These calculated values have been blurred a little, so none is exact.

For C on O's site next to Ti on Zr's site in monoclinic ZrO2 (P21/c), the pairing energy (neutral pair from neutral constituents, isolated defects minus complex) at the approximate HSE06 level of theory is about 1.11 eV.
For the junction between In0.0625Ga0.9375As and In0.0625Ga0.9375As0.6875Sb0.3125 (substrate: GaAs(001)), the CBO (In0.0625Ga0.9375As0.6875Sb0.3125 relative to In0.0625Ga0.9375As) expected from approximate HSE06+SOC is 0.10 eV.
For a system consisting of the 2D heterostructure PbFI/tungsten ditelluride, the approximate r2SCAN+rVV10 with HSE06 band edges CBO (PbFI relative to WTe2) is -0.7 eV.
The table lists the approximate r2SCAN+rVV10 with HSE06 band edges CBO (WSSe relative to ZrSe2) for WSSe on ZrSe2 as 1.98 eV.
Our approximate r2SCAN+rVV10 estimate of the Wad (unrelaxed) for single-layer MoSi2N4 in contact with bismuth(0001) is about 0.70 J m-2.
Note on the Li-F pair (Li_Ga–F_N) in wurtzite GaN (P63mc): charge-state transition level (0/+) under the CBM with approximate HSE06 is about 2.84 eV.
Approximate HSE06 metastable charge-state transition level (+/2+) under the CBM for the O-C pair (O_i–C_Si) in 4H-SiC (P63mc) (remark: C_Si–O_i(+1) can rearrange into a lower defect; C_Si–O_i can rearrange into a lower defect): 3.0 eV.
The VBO (ZrS2 relative to PtSSe) obtained with approximate r2SCAN+rVV10 with HSE06 band edges for the 2D heterostructure PtSSe/zirconium disulfide (remark: this method failed a lab check: barrier for holes) is -1.3 eV.
The table lists the approximate dielectric-dependent hybrid+SOC CBO (β-Al0.5In0.25Ga1.25O3 relative to β-Al1.25In0.25Ga0.5O3) for the junction between β-Al1.25In0.25Ga0.5O3 and β-Al0.5In0.25Ga1.25O3 (substrate: β-Al0.75Ga1.25O3(001)) as about -0.6 eV.
Using approximate r2SCAN+rVV10 with HSE06 band edges, we find that the EF − Ev at the interface for Pm-3m Cu3Au(100) on Pmc21 InGaN2(010) [wurtzite (10-10)] (remark: this method failed a lab check: a barrier's change between two metals on one substrate) is about 1.4 eV.
Applied to Fd-3m LaPt2(100) on Pnma Ir3Si4(100), approximate r2SCAN+rVV10 gives the ideal work of separation as about 3.1 J m-2.
This section concerns the Si-Si pair (Si_Ga–Si_Ga) in Ga1 In1 O4 Zn1 (P2/m, chemically ordered alloy), whose ΔE relative to the closest pair (lowest found, q = +2, d = 4.61 Å) in approximate r2SCAN is about 0.4 eV.
Method: approximate HSE06+SOC; property: VBO (MgS relative to Zn0.75Mg0.25Se); structure: MgS/Zn0.75Mg0.25Se on GaAs(110); value: about -1.4 eV.
With exchange and correlation described by approximate r2SCAN, the W_sep (unrelaxed) for crystalline Mo3Zr/a-ZrO2 (remark: a learned potential made the glass) is 3.6 J m-2.
As for vacancy-mediated Si diffusion on the Al sublattice in Al (Fm-3m, fcc), the Eb(sol–vac) (attraction positive) with approximate r2SCAN comes out at about 0.0 eV.
